{"formula": "TaZr2Tb2SbO12", "sg": "P-1", "case": "at T = 300 K", "xc": "ML-r2SCAN", "κ_lat without phonon-isotope scattering [W m⁻¹ K⁻¹]": 2.8}
{"formula": "GaMg6Ba5GeN7", "sg": "P2_1/m", "case": "at T = 300 K", "xc": "ML-r2SCAN", "κ_lat without phonon-isotope scattering [W m⁻¹ K⁻¹]": 2.3}
{"formula": "SrGe2O5", "sg": "Cmce", "case": "at T = 300 K", "xc": "ML-r2SCAN", "κ_lat without phonon-isotope scattering [W m⁻¹ K⁻¹]": 3.0}
{"formula": "AlCuTeS", "sg": "Cc", "case": "at T = 300 K", "xc": "ML-r2SCAN+rVV10", "κ_lat without phonon-isotope scattering [W m⁻¹ K⁻¹]": 7}
{"formula": "Mg4SiN4", "sg": "Cmcm", "xc": "ML-r2SCAN", "r2SCAN-BTE orientationally averaged lattice thermal conductivity at 300 K in the isotopically pure limit [W m⁻¹ K⁻¹]": 11}
{"formula": "Sr5N2S2", "sg": "C2/m", "case": "at T = 300 K", "xc": "ML-r2SCAN", "κ_lat without phonon-isotope scattering [W m⁻¹ K⁻¹]": 2.3}
{"formula": "Sc18Cu2Si6Ni3S43", "sg": "P-1", "case": "at 300 K", "xc": "ML-r2SCAN", "κ_lat without phonon-isotope scattering [W m⁻¹ K⁻¹]": 1.7}
{"formula": "K2Se4O9", "sg": "P-1", "xc": "ML-r2SCAN", "r2SCAN-BTE orientationally averaged lattice thermal conductivity at 300 K in the isotopically pure limit [W m⁻¹ K⁻¹]": 0.7}